These calculated values have been blurred a little, so none is exact.

For the nitrogen–sodium complex (N(O)–Na(Mg)) in magnesia, the approximate r2SCAN binding energy (N(O)[−] + Na(Mg)[−] → (N(O)-Na(Mg))[2−], energy cost of separating the pair) is about -1.32 eV.
The approximate PBE0 data give the binding energy (Zr(Al)[+] + V(Al)[−] → (Zr(Al)-V(Al))[0], energy cost of separating the pair) for the zirconium–vacancy complex (Zr(Al)–V(Al)) in aluminium nitride (remark: v_Al can rearrange into a lower defect) as 1.37 eV.
Q: What is the approximate r2SCAN binding energy (Si(Ge)[0] + F(i)[−] → (Si(Ge)-F(i))[−], energy cost of separating the pair) for the silicon–fluorine complex (Si(Ge)–F(i)) in germanium? A: 0.01 eV.
Result for the gallium–hydrogen complex (Ga(Hf)–H(i)) in hafnium zirconate (Pc, long-range-ordered alloy), approximate PBE0 level, binding energy (Ga(Hf)[0] + H(i)[+] → (Ga(Hf)-H(i))[+], energy cost of separating the pair): 0.4 eV.
As for the boron–lithium complex (B(Be)–Li(Be)) in wurtzite beryllia, the binding energy (B(Be)[+] + Li(Be)[0] → (B(Be)-Li(Be))[+], energy cost of separating the pair) with approximate r2SCAN comes out at 0.59 eV.
The table lists the approximate r2SCAN binding energy (N(O)[0] + V(O)[0] → (N(O)-V(O))[0], energy cost of separating the pair) for N on O's site next to a vacancy of O in Cu2O (Pn-3m) as about -0.1 eV.
System: the carbon–nitrogen complex (C(O)–N(O)) in hafnium dioxide (Pca21); functional: approximate HSE06; binding energy (C(O)[+] + N(O)[−] → (C(O)-N(O))[0], energy cost of separating the pair): about 1.89 eV.
In this work, the binding energy (Sb(Si)[+] + Te(Si)[2+] → (Sb(Si)-Te(Si))[3+], energy cost of separating the pair) for Sb on Si's site next to Te on Si's site in diamond cubic Si (Fd-3m) at the approximate HSE06 level is about -1.17 eV.
We report the approximate r2SCAN binding energy (As(Si)[+] + C(O)[+] → (As(Si)-C(O))[2+], energy cost of separating the pair) for As on Si's site next to C on O's site in alpha-quartz SiO2 (P3221) (remark: As_Si–C_O can rearrange into a lower defect; the host may rearrange around As_Si–C_O(+2)) as about 1.1 eV.
We report the approximate r2SCAN binding energy (La(Zr)[−] + Sr(Hf)[0] → (La(Zr)-Sr(Hf))[−], energy cost of separating the pair) for the lanthanum–strontium complex (La(Zr)–Sr(Hf)) in hafnium zirconate (Pc, long-range-ordered alloy) as about 0.37 eV.
Q: What is the approximate r2SCAN binding energy (Cd(Ga)[0] + V(Ga)[+] → (Cd(Ga)-V(Ga))[+], energy cost of separating the pair) for the cadmium–vacancy complex (Cd(Ga)–V(Ga)) in gallium(III) nitride (remark: Cd_Ga–v_Ga(+1) can rearrange into a lower defect; the host may rearrange around Cd_Ga–v_Ga(+1); Cd_Ga–v_Ga can rearrange into a lower defect)? A: 0.87 eV.
The binding energy (Fermi level at the valence band maximum, energy cost of separating the pair) that approximate HSE06 assigns to the calcium–cadmium complex (Ca(Ga)–Cd(Ga)) in gallium(III) nitride is about 0.59 eV.
For a system consisting of N on O's site next to Ti on Hf's site in HfO2 (Pca21), the approximate PBE0 binding energy (N(O)[−] + Ti(Hf)[2−] → (N(O)-Ti(Hf))[3−], energy cost of separating the pair) is -0.85 eV.
Approximate r2SCAN puts the binding energy (Al(Hf)[0] + N(O)[4+] → (Al(Hf)-N(O))[4+], energy cost of separating the pair) for Al on Hf's site next to N on O's site in monoclinic HfO2 (P21/c) (remark: Al_Hf–N_O(+4) has rearranged away from the named sites) at about 2.87 eV.
